Estimates, from a fitted model

For each compound: ML-estimated enthalpy of formation ΔH_f [eV/atom]; ML-estimated linear thermal expansion coefficient [×10⁻⁶ K⁻¹]
CrS3 = -0.63 12.3
ZnCuO2 = -1.27 8.6
PdY = -0.86 15.1
Zn9Ti2B6O22 = -2.38 7.2
Zn1.02Pt2.98 = -0.32 10.8
Pb2Co = 0.16 19.7
Hf3Yb4O12 = -3.81 7.5
Ga3VO4O3 = -2.24 6.4
Rb4GeTe4 = -0.95 30.3
TaFeAgO4 = -2.03 7.4
SrS3 = -1.27 16.3
K5SnO5H (C2/m) = -1.71 23.4
Y9Ba3PrS18 = -2.40 11.8
Co2O3 = -1.27 8.1
NbRh2 = -0.43 8.2
SnAg2HgS4 (I-42m) = -0.30 4.4
AuCsCl4 = -1.09 35.9
CsBrO2F2 = -1.19 49.4
PCl5 = -0.75 33.6
ZnBr = -0.95 30.8
Li2SrP4O12 = -2.72 15.9
BiAs = -0.04 12.7
RuCsIBr3 = -0.93 33.3
MnH2WO5 = -1.80 13.5